Estimates, from a fitted model

# ML-estimated band gap [eV]; ML-estimated volume per atom [Å³]; ML-estimated static dielectric constant; ML-estimated shear modulus G [GPa]
Al4(P2Se6)3 | 2.19 25.2 9.7 11.5
Cs3Au2I9 | 1.16 43.2 9.0 5.5
Ti0.87Ta0.13O2 | 3.10 10.70 65 95
Rb0.75Na0.25CuZrSe3 | 0.94 24.4 41.4 21.2
K2HgTe4Cu2 | 0.75 29.5 14.8 10.4
P-1 Cs3GePSe7 | 1.97 33.8 8.5 7.0
KAg2P0.98Ta0.02S4 | 2.86 22.7 9.3 14.0
SiCO4 | 8.31 13.50 3.58 23.8
Ga0.96Co0.04N | 2.96 11.47 10.3 109
Ba0.2Sr1.8ZnSO6 | 5.65 12.93 12.2 42.9
P4/nbm NaRb2TbBr6 | 5.04 35.2 7.0 8.1
SmZn3P3 | 0.59 19.83 20.5 45.8
Zr0.98Si0.02Se2 | 1.12 25.1 40.1 23.3
Cmcm SrInAgSe3 | 1.81 26.0 14.4 20.9
Pnma BaTeS2.25Se0.75 | 1.92 29.0 13.7 15.7
RbZr2BiP6O21 | 4.96 14.55 12.9 36.0